Surrogate-model predictions for possibly hypothetical materials (not first-principles results):

| crystal | space group | method | ρ$_{0λ}$ along the best axis [×10⁻¹⁶ Ω m²] |
|---|---|---|---|
| orthorhombic Pd$_{5}$SiY$_{3}$ | Imma, No. 74 | ML-DFT (r2SCAN) | 17.8 |